Predictions of a model fitted to DFT for materials that may not exist

Er3B5O12 (space group Pmna) was studied in ML-r2SCAN (remark: 4f levels left out), where its estimated energy gap equals 6.1 eV. BaCuCoF6 (space group C2) was studied in ML-r²SCAN+U+rVV10, where its estimated energy gap equals 1.6 eV. SrPaF6 (space group Fm-3m) was studied in ML-r2SCAN, where its estimated energy gap equals 1.2 eV. Within ML-r2SCAN, ordered Ba3PbSi1.5Sn0.5O9 (space group #8) is found to have an estimated energy gap of 1.9 eV. Within ML-r²SCANh, Ga5As3Te3 (space group #8) is found to have an estimated energy gap of 1.0 eV. BaCaScGaSnO3 (space group #129) was studied in ML-r2SCAN, where its estimated energy gap equals 0.0 eV. Within ML-r²SCAN+rVV10, Mg2(SO4)S (space group #12) is found to have an estimated energy gap of 3.6 eV. Within ML-r2SCAN, Zn3Cd2Si3HgTe12 (space group I4cm) is found to have an estimated energy gap of 1.4 eV.